Estimates, from a fitted model

# ML-estimated energy gap [eV]; ML-estimated volume per atom [Å³]; ML-estimated Hill shear modulus [gigapascals]
CuInLa3Se7 | 1.8 26.1 25.5
TbCd4B3O10 | 3.7 11.92 37.8
Ag3Na2PrS4 | 1.9 21.7 22.2
GaMnS7Sm3 | 2.1 21.4 33.3
BN0.96S0.04 | 5.5 8.57 145
Ag5InS4 | 1.3 20.6 14.0
Zn0.6In2Hg0.4S4 | 2.1 22.2 24.9
Sr4Bi3Se8Cl | 0.9 28.7 23.1
Eu0.3Pb0.7Yb2O4 | 3.7 14.55 53
CF2O2P2Se2 | 4.1 19.94 6.0
Rb0.06K0.94O2H3 | 6.1 10.61 12.3
monoclinic NNb3O6 [Cm] | 2.6 13.11 71
Cs3Mn1.95Cd0.05Cl7 | 5.1 30.6 9.9
CsSmSnSe4 | 2.0 33.0 11.7
Sn0.96Ge0.04Se | 0.9 26.7 18.4
GeHgS4Sr | 3.0 24.6 19.5
LuTl0.8Cu0.2S2 | 1.9 23.8 28.2
Hg2S4Si | 2.5 22.8 17.5
Zn1.1Ga1.8Si0.01Ge0.09O4 | 4.5 10.79 71
Hg0.4Sr0.6F2 | 5.7 15.27 24.7
CeFeSe2S [P4/nmm] | 0.64 22.1 27.6
KBi0.25Ga0.75Se2 | 1.8 28.7 12.5
B2Mg3NiO9Sn | 4.1 9.79 78
Cl3Gd3MoO6 | 3.1 15.38 43.3
Co2O4Sm | 1.5 11.38 63
C0.92Si0.08 | 4.5 6.51 408
cubic LaF0.03H2.87 [Fm-3m] | 1.9 11.40 40.4
NaO10Os4Pr | 0.24 11.81 69
KNbO7Te2 | 3.7 16.00 27.5
Cs2AgBiI0.08Br5.92 | 2.2 36.3 8.9
AuCl5O15Sr | 3.1 15.84 8.7
CuHg0.85Cd0.15InTe3 | 0.68 30.8 17.4